# Machine-learning estimates for real and hypothetical materials

ML-r2SCAN predicts that the Nb–Ti exchange defect in Nb3TiSn6 [#182] (charge: 0) has an E_f (close antisite pair) of 0.39 eV.

ML-r2SCAN predicts that the Rh–Sn exchange defect in Rh3InSnS2 [#166] (charge: 0) has an E_f (close antisite pair) of 3.79 eV.

ML-r2SCAN gives the Fe–Pd exchange defect in γ′-Fe3PdN (charge: 0) an E_f (close antisite pair) of 1.43 eV.

ML-r2SCAN predicts that the Al–Ru exchange defect in Al3ZnRu8 [#62] (charge: 0) has an E_f (close antisite pair) of 0.14 eV.

ML-r2SCAN gives Cu and Ga on each other's sites in CuGa2 [Fm-3m] (charge: 0) an E_f (close antisite pair) of 0.97 eV.

ML-r2SCAN gives the Cs–In exchange defect in CsIn2F7 [#65] (charge: 0) an E_f (close antisite pair) of 4.32 eV.

ML-r2SCAN gives Sc and W on each other's sites in YScW2O9 [P-1] (charge: 0) an E_f (close antisite pair) of 2.98 eV.

ML-r2SCAN gives Sr and Pd on each other's sites in Sr2Pd4CuGe3 [P-4m2] (charge: 0) an E_f (close antisite pair) of 2.69 eV.

ML-r2SCAN gives the Al–Sb exchange defect in AlSbO4 [#14] (charge: 0) an E_f (close antisite pair) of 1.54 eV.

ML-r²SCAN+U gives the Mo–Cs exchange defect in CsMo3O8 [#164] (charge: 0) an E_f (close antisite pair) of 5.83 eV.

ML-r2SCAN predicts that the Gd–N exchange defect in CeGdN2 [#166] (charge: 0) has an E_f (close antisite pair) of 9.88 eV.

ML-r2SCAN predicts that the Li–Ce exchange defect in Li2CeN2 [#164] (charge: 0) has an E_f (close antisite pair) of 2.67 eV.

ML-r²SCAN+rVV10 gives Ac and Se on each other's sites in Ac2Se3 [Pnma] (charge: 0) an E_f (close antisite pair) of 7.39 eV.

ML-r2SCAN predicts that the Ca–Sr exchange defect in CaSr4O5 [#12] (charge: 0) has an E_f (close antisite pair) of 0.00 eV.

ML-r2SCAN predicts that the Cd–Zn exchange defect in CdZnO2 [#26] (charge: 0) has an E_f (close antisite pair) of 0.01 eV.

ML-r2SCAN predicts that the In–Mg exchange defect in In2MgO4 [#139] (charge: 0) has an E_f (close antisite pair) of 0.39 eV.

ML-r2SCAN predicts that the sulfur–vanadium anti-site defect pair in V4InC2S [#187] (charge: 0) has an E_f (close antisite pair) of 6.02 eV.

ML-r2SCAN gives Tl and Sc on each other's sites in Tl3ScO6 [R-3] (charge: 0) an E_f (close antisite pair) of 0.43 eV.

ML-r²SCAN+rVV10 gives the Sn–S exchange defect in SnS [#166] (charge: 0) an E_f (close antisite pair) of 2.27 eV.

ML-r2SCAN gives Ag and Sn on each other's sites in AlAgSn [P63mc] (charge: 0) an E_f (close antisite pair) of 0.61 eV.

ML-r²SCAN+rVV10 predicts that the La–As exchange defect in La4As2S9 [#60] (charge: 0) has an E_f (close antisite pair) of 1.71 eV.

ML-r2SCAN predicts that the Ce–Ca exchange defect in Ca4Ce2O9 [#90] (charge: 0) has an E_f (close antisite pair) of 0.23 eV.

ML-r2SCAN gives the Ca–Sn exchange defect in Ca3Sn5 [#63] (charge: 0) an E_f (close antisite pair) of 1.22 eV.

ML-r2SCAN predicts that the Al–Si exchange defect in BaAl2Si2 [#164] (charge: 0) has an E_f (close antisite pair) of 1.61 eV.